Q: What does ML-r2SCAN+rVV10 with HSE06 band edges give for P-3m1 Sc2C(01-11) on Ia-3 In2O3(110) (remark: this method failed a lab check)?
A: The electron barrier is -0.6 eV.

Task: estimate the ML-r2SCAN+rVV10 with HSE06 band edges result for P-6m2 NbN(10-10) on R-3 TiNb3O6(10-11) (remark: this method failed a lab check).
Answer: electron barrier 0.7 eV

Task: estimate the ML-r2SCAN+rVV10 with HSE06 band edges result for fcc Cu(100) on top of tetragonal ZnAl₂S₄(100) (remark: this method failed a lab check).
Answer: electron barrier 2.0 eV

Q: What does ML-r2SCAN+rVV10 with HSE06 band edges give for monoclinic CuAl(001) on top of rhombohedral RbLuO₂(0001) (remark: this method failed a lab check)?
A: The electron barrier is 4.4 eV.

Task: estimate the ML-r2SCAN+rVV10 with HSE06 band edges result for tetragonal TiAlN₂(110) [rock salt (100)] on top of monoclinic ZrO₂(111) (remark: this method failed a lab check).
Answer: electron barrier 0.7 eV

Q: What does ML-r2SCAN+rVV10 with HSE06 band edges give for Pm-3m FeCo(110) on R-3m Ni2PI(0001) (remark: this method failed a lab check)?
A: The electron barrier is 0.5 eV.

Task: estimate the ML-r2SCAN+rVV10 with HSE06 band edges result for hexagonal Hf(0001) on top of cubic Lu₂O₃(110) (remark: this method failed a lab check).
Answer: electron barrier 1.1 eV

Q: What does ML-r2SCAN+rVV10 with HSE06 band edges give for CsCl-type PrHg(100) on top of cubic CdTe(110) (remark: this method failed a lab check; 4f levels left out)?
A: The electron barrier is 0.0 eV.

Q: What does ML-r2SCAN+rVV10 with HSE06 band edges give for α-Ga(001) on top of orthorhombic Bi₂O₂S(110) (remark: this method failed a lab check)?
A: The electron barrier is -0.4 eV.

Task: estimate the ML-r2SCAN+rVV10 with HSE06 band edges result for fcc Au(100) on top of tetragonal Ba₂CaWO₆(112) (remark: this method failed a lab check).
Answer: electron barrier 1.3 eV

Q: What does ML-r2SCAN+rVV10 with HSE06 band edges give for monoclinic NbSe₃(001) on top of monoclinic Nb₂O₅(111) (remark: this method failed a lab check)?
A: The electron barrier is 0.9 eV.

Task: estimate the ML-r2SCAN+rVV10 with HSE06 band edges result for hexagonal TaB₂(0001) on top of cubic CeO₂(110) (remark: this method failed a lab check).
Answer: electron barrier 0.7 eV

Task: estimate the ML-r2SCAN+rVV10 with HSE06 band edges result for hexagonal Tm(0001) on top of trigonal ZrS₂(0001) (remark: this method failed a lab check; 4f levels left out).
Answer: electron barrier 0.2 eV

Task: estimate the ML-r2SCAN+rVV10 with HSE06 band edges result for orthorhombic Mo₂C(101) on top of rhombohedral NaHoS₂(10-11) (remark: this method failed a lab check; 4f levels left out).
Answer: electron barrier 0.6 eV

Q: What does ML-r2SCAN+rVV10 with HSE06 band edges give for tetragonal Ta₂B(001) on top of orthorhombic SrHfO₃(101) (remark: this method failed a lab check)?
A: The electron barrier is 1.8 eV.

Task: estimate the ML-r2SCAN+rVV10 with HSE06 band edges result for orthorhombic Nb₂B₃(010) on top of hexagonal AlN(10-10) (remark: this method failed a lab check).
Answer: electron barrier 2.6 eV

Task: estimate the ML-r2SCAN+rVV10 with HSE06 band edges result for rhombohedral Ni₃C(10-14) on top of α-BiNbO₄(010) (remark: this method failed a lab check).
Answer: electron barrier 1.4 eV

Task: estimate the ML-r2SCAN+rVV10 with HSE06 band edges result for fcc Pt(111) on top of hexagonal InGaO₃(11-20), coincidence cell 2 (remark: this method failed a lab check).
Answer: electron barrier 0.8 eV

Q: What does ML-r2SCAN+rVV10 with HSE06 band edges give for orthorhombic FeAl₆(001) on top of cubic AlP(110) (remark: this method failed a lab check)?
A: The electron barrier is 0.7 eV.

Q: What does ML-r2SCAN+rVV10 with HSE06 band edges give for Pm-3m PrCd(111) on I4/mmm Nd2O2Te(102) (remark: this method failed a lab check; 4f levels left out)?
A: The electron barrier is 0.4 eV.

Q: What does ML-r2SCAN+rVV10 with HSE06 band edges give for cubic LaPt₂(110) on top of cubic MgAl₂O₄(110) (remark: this method failed a lab check)?
A: The electron barrier is 3.1 eV.

Task: estimate the ML-r2SCAN+rVV10 with HSE06 band edges result for marcasite-type NiSb₂(010) on top of cubic PbS(100) (remark: this method failed a lab check).
Answer: electron barrier 0.2 eV

Task: estimate the ML-r2SCAN+rVV10 with HSE06 band edges result for R-3 Pd20Te7(01-12) on P63mc BeO(10-10) (remark: this method failed a lab check).
Answer: electron barrier 5.5 eV

Task: estimate the ML-r2SCAN+rVV10 with HSE06 band edges result for Pm-3m MgAu(100) on I-42d CuInS2(101) (remark: this method failed a lab check).
Answer: electron barrier 0.2 eV